# Estimates from a network trained on simulations for possibly hypothetical materials

ML-r²SCAN run on Cu2PdY3 (#123) finished: Drude plasma energy ħΩ_p = 5.0 eV
ML-r²SCAN run on Hf4MgO24P6 (#148), at T = 300 K finished: isotopically pure κph = 1.6 W/mK
ML-r2SCAN+rVV10 run on Sn0.73Zn0.12Al0.1Si0.05O1.83 glass (remark: a learned potential made the glass) finished: ΔEf = -1.9 eV/atom
ML-HSE06+SOC run on MgS/Zn0.875Cd0.125Se on GaAs(001) (remark: this method failed a lab check) finished: valence band offset Ev(first layer) − Ev(second layer) = -1.7 eV
ML-r2SCAN+rVV10 run on HfSiS/ML Bi2Te3 junction finished: work of adhesion W_adh for rigid separation = 0.3 J/m^2
ML-r²SCAN run on Ga2Hg2O7 (#227), neutral O vacancy (VO), O-rich finished: E_form = -0.3 eV
ML-r2SCAN+rVV10 with HSE06 band edges run on Pt3Sn(111) on LiNbO3(11−20) (lithium niobate structure) finished: electron barrier height = 1.2 eV
ML-r2SCAN+rVV10 run on Ag2RhSr8 (#12) finished: predicted band-gap energy = 0.0 eV
ML-r2SCAN+rVV10 with HSE06 band edges run on cubic RuSi(100)/orthorhombic YF3(101) heterojunction finished: valence band offset Ev(film) − Ev(substrate) = 6.2 eV
ML-r²SCAN run on B6Fe2La (#71) (remark: without LO-TO splitting) finished: highest optical phonon frequency at Γ = 922 cm-1
ML-r²SCAN run on MgO4Sc2 (#62) finished: r2SCAN-calculated ε_inf = 4.1
ML-r²SCAN run on Cu2In9Y3 (001) surface (#71) finished: surface energy σ = 0.8 J/m^2
ML-HSE06+SOC run on junction between InP0.125As0.875 and MgS, (001) orientation, at the in-plane lattice constant of Si (remark: this method failed a lab check) finished: valence band offset Ev(first layer) − Ev(second layer) = 2.5 eV
ML-r²SCAN run on Ga3Ho5 (#193) finished: Drude plasma energy ħΩ_p = 1.8 eV
ML-r2SCAN+rVV10 run on S0.43Si0.23Na0.2Te0.14 glass (remark: a learned potential made the glass) finished: volumetric mass density = 2.9 g/cm3
ML-r2SCAN+rVV10 with HSE06 band edges run on orthorhombic CaZrO3(001)/cubic RbI(110) heterojunction finished: valence band offset Ev(film) − Ev(substrate) = -0.4 eV
ML-r²SCAN run on crystalline OsRu/a-Al2O3 stack (remark: a learned potential made the glass) finished: work of adhesion Wad for rigid separation = 1.4 J/m^2
ML-r2SCAN+rVV10 with HSE06 band edges run on monolayer ZrS3 on PdBi2 (remark: this method failed a lab check) finished: electron barrier height = 0.1 eV
ML-r²SCAN run on Al15Mn6Ni7Rh12V14 (#189) finished: ΔEf = -0.6 eV/atom
ML-r²SCAN run on Zr2TaAl2 (P4/mbm) finished: predicted band-gap energy = 0.0 eV
ML-r²SCAN run on Cd2Mg2S3Te (11-20) surface (#160) finished: valence band maximum below the vacuum level = 5.4 eV
ML-r²SCAN run on Ru2Al (Fm-3m) finished: predicted band-gap energy = 0.0 eV
ML-r²SCAN run on Cd5F2Te4 (#8) finished: ΔEf = -1.0 eV/atom
ML-r2SCAN+rVV10 run on cubic Pd13Te3(111)/Ta2WO8(100) (Cmm2) (remark: this method failed a lab check) finished: W_sep = 1.1 J/m^2
ML-r2SCANh run on AgLaMo2O6 (#65) finished: predicted band-gap energy = 0.0 eV
ML-r2SCAN+rVV10 run on amorphous W51Nb41La8 oxide (remark: a learned potential made the glass) finished: E = 41 GPa
ML-r²SCAN run on Si0.98Sr0.02O1.98 glass (remark: a learned potential made the glass) finished: predicted bandgap with tail states = 5.0 eV
ML-r2SCAN+rVV10 run on Pnma Pd3B(001) on I-4 ZnGa2S4(100) (remark: this method failed a lab check) finished: W_sep = 1.3 J/m^2
ML-r²SCAN run on AcCs2LaO4 (#173) finished: predicted band-gap energy = 2.9 eV
ML-r²SCAN run on F7H4NSnZr (011) surface (#53) finished: surface energy σ = 0.2 J/m^2
ML-r²SCAN run on ZrSnIn (Pnma) finished: Drude plasma energy ħΩ_p = 3.5 eV
ML-r²SCAN run on Ca2CuNa7 (#123) finished: ΔEf = 0.0 eV/atom